1. Ir₃Cu₂ (P4/m): ML-r2SCAN, quasi-harmonic to first order mean linear thermal expansion coefficient at room temperature from r2SCAN 8.9 ×10⁻⁶ K⁻¹
2. Sr₃ZnSi₄Au₂S₁₃ (C2/m): ML-r2SCAN+rVV10 mean linear CTE at room temperature 12.2 ×10⁻⁶ K⁻¹